Rough figures, taken from calculations and perturbed at random

diamond cubic Si (Fd-3m), defect pair of interstitial H and a substitutional Sb atom | approximate HSE06 | binding energy (positive if they attract) (Sb_Si(+1) + H_i(-1) → Sb_Si–H_i(0)): 1.24 eV
3C-SiC (F-43m), B on Si's site next to B on Si's site | approximate HSE06 | binding energy (positive if they attract) (B_Si(-1) + B_Si(0) → B_Si–B_Si(-1)): 0.38 eV
β-Ga<sub>2</sub>O<sub>3</sub> (C2/m), defect pair of a Zn-on-Ga substitution and a N-on-O substitution | approximate HSE06 (remark: N_O–Zn_Ga(+6) is lower with its parts further apart; N_O–Zn_Ga(+6) may not be converged) | binding energy (positive if they attract) (N_O(+4) + Zn_Ga(+1) + h⁺ → N_O–Zn_Ga(+6)): 1.4 eV
ordered Hf<sub>0.5</sub>Zr<sub>0.5</sub>O<sub>2</sub> (Pc), defect pair of an Y-on-Zr substitution and a W-on-Hf substitution, ordered alloy | approximate HSE06 | binding energy (positive if they attract) (W_Hf(-2) + Y_Zr(-1) → W_Hf–Y_Zr(-3)): 0.12 eV
CaF<sub>2</sub> (Fm-3m), defect pair of a missing F atom and a missing Ca atom | approximate HSE06 | binding energy (positive if they attract) (v_Ca(-2) + v_F(+1) → v_Ca–v_F(-1)): 1.53 eV
quartz (SiO<sub>2</sub>) (P3<sub>2</sub>21), defect pair of the O self-interstitial and a P-on-Si substitution | approximate HSE06 | binding energy (positive if they attract) (P_Si(+1) + O_i(-1) → P_Si–O_i(0)): 1.42 eV
alpha-Ge, defect pair of a substitutional S atom and a substitutional Al atom | approximate HSE06 | binding energy (positive if they attract) (Al_Ge(-1) + S_Ge(+1) → Al_Ge–S_Ge(0)): 1.27 eV
ZrSiO4 (I41/amd), P on Si's site next to a vacancy of Si | approximate HSE06 (remark: the host may rearrange around P_Si–v_Si(+2); P_Si–v_Si can rearrange into a lower defect; a lower state of P_Si–v_Si(+2) may be missing; v_Si(0) can rearrange into a lower defect; the host may rearrange around v_Si(0); v_Si can rearrange into a lower defect) | binding energy (positive if they attract) (P_Si(+1) + v_Si(0) + h⁺ → P_Si–v_Si(+2)): 0.63 eV
monoclinic HfO2 (P21/c), Lu on Hf's site next to Y on Hf's site | approximate HSE06 (remark: the host may rearrange around Lu_Hf–Y_Hf(+2); the host may rearrange around Y_Hf(+1)) | binding energy (positive if they attract) (Lu_Hf(+1) + Y_Hf(+1) → Lu_Hf–Y_Hf(+2)): 1.31 eV
alpha-GaN, defect pair of a missing Ga atom and a Fe-on-Ga substitution | approximate HSE06 | binding energy (positive if they attract) (Fe_Ga(0) + v_Ga(+1) → Fe_Ga–v_Ga(+1)): 0.55 eV
wurtzite AlN, defect pair of the N self-interstitial and a Hf-on-Al substitution | approximate HSE06 | binding energy (positive if they attract) (between neutral defects): 3.42 eV
cubic Y2O3 (Ia-3), Ge on Y's site next to Ge on Y's site | approximate HSE06 | binding energy (positive if they attract) (Ge_Y(+1) + Ge_Y(+1) → Ge_Y–Ge_Y(+2)): 0.53 eV
monoclinic ZrO<sub>2</sub>, defect pair of a Ca-on-Zr substitution and an Al-on-Zr substitution | approximate HSE06 (remark: the host may rearrange around Al_Zr–Ca_Zr(+1); a lower state of Al_Zr–Ca_Zr(+1) may be missing; the host may rearrange around Al_Zr(+1); the host may rearrange around Ca_Zr(0)) | binding energy (positive if they attract) (Al_Zr(+1) + Ca_Zr(0) → Al_Zr–Ca_Zr(+1)): 0.9 eV
hexagonal La2O3 (P-3m1), Hf on La's site next to Hf on La's site | approximate HSE06 | binding energy (positive if they attract) (Hf_La(+1) + Hf_La(+1) → Hf_La–Hf_La(+2)): 0.28 eV
CuAu-type In<sub>0.5</sub>Ga<sub>0.5</sub>As, defect pair of interstitial H and a S-on-As substitution, ordered alloy | approximate HSE06 | binding energy (positive if they attract) (S_As(+1) + H_i(+1) + 2 e⁻ → S_As–H_i(0)): 0.43 eV
MgO (Fm-3m), defect pair of a missing Mg atom and a Ga-on-Mg substitution | approximate HSE06 | binding energy (positive if they attract) (Ga_Mg(-1) + v_Mg(-2) → Ga_Mg–v_Mg(-3)): -0.5 eV